Surrogate-model predictions

According to ML-predicted r²SCAN+rVV10, anti-ThCr2Si2-type Gd2BiO2(001) deposited on hexagonal WS2(0001) (remark: this method failed a lab check: work of separation) has an interfacial work of separation of 1.86 J m-2. At the ML-predicted r²SCAN+rVV10 level, the rock salt-type HfN(001)/V(110) interface (remark: this method has passed no lab check, and failed one on pairs that react) shows an interfacial work of separation of 3.63 J m-2. At the ML-predicted r²SCAN+rVV10 level, Pm-3m YZn(110) on C2/m AlNbO4(001) (remark: this method failed a lab check: work of separation) shows an interfacial work of separation of 1.26 J m-2. According to ML-predicted r²SCAN+rVV10, rhombohedral Ni3S2(10-11) deposited on bcc Na(100) has an interfacial work of separation of 1.25 J m-2.